Estimated by a model fitted to DFT

cubic GaAs(111)A/trigonal MgI₂(0001)
functional: ML-estimated r²SCAN+rVV10
work of separation: 0.28 J/m²

orthorhombic NiB(110)/cubic Li(110)
functional: ML-estimated r²SCAN+rVV10
work of separation: 2.84 J/m²

tetragonal CuAu(110)/tetragonal BaTe₂(112)
functional: ML-estimated r²SCAN+rVV10
remark: this method failed a lab check: work of separation
work of separation: 1.16 J/m²

cubic Ti₃AlC(100)/cubic CoSi₂(110)
functional: ML-estimated r²SCAN+rVV10
work of separation: 3.38 J/m²

cubic SrTl(110)/hexagonal Ti₂AlC(0001)
functional: ML-estimated r²SCAN+rVV10
work of separation: 2.31 J/m²

cubic NiAl(110)/cubic Bi₂Ir₂O₇(100)
functional: ML-estimated r²SCAN+rVV10
work of separation: 1.66 J/m²

Cd(0001) on top of TiAl-terminated Ti₃AlN(111)
functional: ML-estimated r²SCAN+rVV10
remark: this method has passed no lab check, and failed one on pairs that react
work of separation: 2.18 J/m²

orthorhombic SiS₂(110)/TiO₂(112) [I4₁/amd]
functional: ML-estimated r²SCAN+rVV10
work of separation: 0.22 J/m²

hexagonal Nb₂GaC(0001)/cubic RbI(100)
functional: ML-estimated r²SCAN+rVV10
remark: this method failed a lab check: work of separation
work of separation: 0.64 J/m²

cubic Ag(110)/hexagonal YCuO₂(11-22)
functional: ML-estimated r²SCAN+rVV10
remark: this method failed a lab check: work of separation
work of separation: 1.02 J/m²

hexagonal ScB₂(0001)/4H SiC(0001)A
functional: ML-estimated r²SCAN+rVV10
remark: this method failed a lab check: work of separation
work of separation: 4.76 J/m²

cubic HoMg(100)/monoclinic La₂Si₂O₇(011)
functional: ML-estimated r²SCAN+rVV10
remark: this method failed a lab check: work of separation
work of separation: 1.77 J/m²